P-4m2 InGaAs2(001) [zincblende (100)] on Pmn21 Cu2MgSiS4(010) by ML-r2SCAN+rVV10 (remark: this method failed a lab check) -> work of separation 0.51 J/m²
trigonal CaSb2O6(10-12)/orthorhombic SrSi6N8(100) by ML-r2SCAN+rVV10 (remark: this method failed a lab check) -> work of separation 2.65 J/m²
P-421m BaS3(001) on P21212 As2SO6(001) by ML-r2SCAN+rVV10 (remark: this method failed a lab check) -> work of separation 0.24 J/m²
spinel MgSc2S4(100)/tetragonal Sn(101) by ML-r2SCAN+rVV10 (remark: this method failed a lab check) -> work of separation 0.76 J/m²
α-Ta(110)/tetragonal Ag2BaGeS4(110) by ML-r2SCAN+rVV10 (remark: this method failed a lab check) -> work of separation 2.55 J/m²
hexagonal Sc2O2S(0001)/monoclinic Cu2SiS3(010), fit 2 by ML-r2SCAN+rVV10 (remark: this method failed a lab check) -> work of separation 0.82 J/m²
orthorhombic HfSi(001)/tetragonal InGaSb2(100) [zincblende (110)], fit 2 by ML-r2SCAN+rVV10 (remark: this method failed a lab check) -> work of separation 1.37 J/m²
orthorhombic CaCl2(010)/cubic BaO(100) by ML-r2SCAN+rVV10 (remark: this method failed a lab check) -> work of separation 0.18 J/m²
Fm-3m YH2(111) on Fd-3m C(110) by ML-r2SCAN+rVV10 (remark: this method failed a lab check) -> work of separation 3.08 J/m²
cubic Ge(100)/tetragonal K2PtCl4(111) by ML-r2SCAN+rVV10 (remark: this method failed a lab check) -> work of separation 0.56 J/m²
cubic MgSe(100)/cubic PrN(100) by ML-r2SCAN+rVV10 (remark: this method failed a lab check) -> work of separation 0.69 J/m²
tetragonal FePd(100)/hexagonal AuSn(0001) by ML-r2SCAN+rVV10 (remark: this method failed a lab check) -> work of separation 2.95 J/m²